According to ML-DFT-r2SCAN, the TaNi2Ga/silicon(001) contact, with segregated S has an interfacial energy of 0.47 J/m2.

At the ML-DFT-r2SCAN level, the LaCu2/silicon(001) contact shows an interfacial energy of -0.51 J/m2.

According to ML-DFT-r2SCAN, the titanium trialuminide/zinc oxide (0001) contact has an interfacial energy of -3.60 J/m2.

At the ML-DFT-r2SCAN level, the TaIr/N-terminated diamond(111) contact shows an interfacial energy of 5.00 J/m2.